Machine-learning estimates for known or invented materials (not simulated directly):

Crystal & Space group & Method & Intensity reflection coefficient at 550 nm [%] \\
\hline
BiMg3Zn8 & P3m1 & ML-r²SCAN & 76 \\
Ba2Be2SnAs4 & C2/m & ML-r2SCAN+rVV10 & 37 \\
KCu6Se2 & Pmma & ML-r²SCAN & 38 \\
V12Al3C8 & P6_3/mcm & ML-r²SCAN & 52 \\
Y2PtAgAl4 & Amm2 & ML-r²SCAN & 54 \\
In2SnGa & Pmn21 & ML-r²SCAN & 82 \\
NbV2C & Cmcm & ML-r²SCAN & 53 \\
InFe2Ge2B & P4/mmm & ML-r²SCAN & 51 \\
YCuZn2Ga & Imm2 & ML-r²SCAN & 50 \\
YNi2W3 & P6/mmm & ML-r²SCAN & 57 \\
Ni5Ir2Zn & Fmm2 & ML-r²SCAN & 67 \\
Nd6V8Si7C2Se3 & P21/m & ML-r²SCAN & 46 \\
MgNiPtAl & F-43m & ML-r²SCAN & 50 \\
La8Ni3Au & C222 & ML-r²SCAN & 62 \\
Pd4Zn7Au & P-3m1 & ML-r²SCAN & 69 \\
Pt2Mg3 & C2/m & ML-r²SCAN & 58 \\